Surrogate-model predictions

Task: estimate the ML-DFT-HSE06 result for Ba on Hf's site next to interstitial K in monoclinic HfO2 (P21/c) (remark: shallow levels aren't counted).
Answer: ε(+1/−1) − Ev 1.39 eV

Q: What does ML-estimated DFT-HSE06 give for diffusion of the Fe(Si)-V(Si) complex in 4H-SiC (P63mc) (q=0)?
A: The migration barrier is 5.07 eV.

Q: What does surrogate DFT-HSE06 give for Ge on Al's site next to Mn on Al's site in α-Al2O3 (R-3c)?
A: The pair binding energy (Ge(Al)[+1] + Mn(Al)[−1] ⇌ (Ge(Al)–Mn(Al))[0], positive if bound) is 0.66 eV.